Values estimated by a neural network for possibly hypothetical materials (not first-principles results):

[ML-r2SCAN, of the electrons alone, at long wavelengths] NdPO4 (I41/a): Δn = 0.030
[ML-r2SCAN+U+rVV10] RbMnRhCl6 (No. 4): energy of the next same-spin conduction band above the lowest conduction band = 0.01 eV
[ML-r2SCAN+rVV10] orthorhombic Nb3B4(001) on a cubic Ge(110) substrate, fit 2: potential step due to the interface dipole = -0.71 eV
[ML-r2SCAN shifted to the HSE06 gap] CaTeO4 (Cmcm): estimated E_onset − E_g = 0.591 eV
[ML-r2SCAN+rVV10] Sc3H3S2O (P-42m): magnetic moment per atom = 0.000 Bohr magnetons per atom
[ML-r2SCAN] Ce(AsO4)Cl (C2/m): cell volume per atom = 16.5 Å³/atom
[ML-r2SCAN] SrAgIrAs2 (No. 119): magnetic moment per atom = 0.001 Bohr magnetons per atom
[ML-r2SCAN+U and HSE06] Sr3Ca9Be4Nb8O36 (Immm): electronic polarisability = 62.6 Å³ per formula unit
[ML-r2SCAN+rVV10 shifted to the HSE06 gap] Sr2Hf3S8 (No. 12): direct absorption onset at α = 1 μm⁻¹ = 2.90 eV
[ML-r2SCAN] MgB2C2 (No. 58), at 300 K: c-axis lattice thermal conductivity = 56 W m-1 K-1
[ML-r2SCAN] TiSi7C8 (No. 216): estimated dE_g^dir/d ln V = -0.80 eV
[ML-r2SCAN+rVV10] Ti4OsBi3 (No. 13): ρ = 9.6 g cm⁻³
[ML-r2SCAN] Li3NdSb2 (No. 164), V_Li⁰ center, Li-rich: unrelaxed E_form = 1.34 eV
[ML-r2SCAN] ordered Ba1.5Sr1.5Zn2 (No. 38): ħω_p,min = 1.58 eV
[ML-r2SCAN] Zn2Sn6Ge4Pd20Pt3 (No. 12): interband ε_2 at 1.25 eV = 34.2
[ML-r2SCAN] ScSn5 (No. 191): average interband ε₂ between 800 and 2500 nm = 68.8
[ML-r2SCAN] Ta4VGaHgC2 (No. 115): reflection dip wavelength λ_dip = 501 nm
[ML-r2SCAN] Mg2Cd2Ga2FeNiO12 (Cc): estimated dE_g^dir/d ln V = -0.43 eV
[ML-r2SCAN] MgNiO2 (No. 166): highest long-wavelength LO phonon frequency ω_LO = 646 cm⁻¹
[ML-r2SCAN] Fr2Be2Si2O7 (No. 34): magnitude of the hydrostatic piezoelectric coefficient d_h = 0.26 pC/N
[ML-r2SCAN shifted to the HSE06 gap + spin-orbit coupling] Rb5Np2O4F9 (No. 15): refractive index in the long-wavelength limit = 1.551
[ML-r2SCAN+rVV10 shifted to the HSE06 gap] Sc3RhO6 (No. 148): real refractive index (589 nm) = 2.18
[ML-r2SCAN+rVV10] AgHg2InTe4 (I-42m): vibrational Helmholtz free energy at 100 K = 3.6 meV per atom
[ML-r2SCAN+U] Fr3V3O8 (No. 164), at 300 K: median speed of heat-carrying phonons = 1.79 km s⁻¹